| Crystal | Space group | Functional | Result |
|---|---|---|---|
| Tb on AlN (0001) | - | ML-r2SCAN | areal energy density of the interface 0.15 J/m2 |
| InGe8As7Pd16 | Cmmm | ML-r2SCAN | E_f -0.31 eV/atom |
| CuBe3AuO5 | R3m | ML-r2SCAN | incompressibility 194 GPa |
| CaTiO3 | R-3 | ML-r2SCANh | low-frequency dielectric constant 19.2 |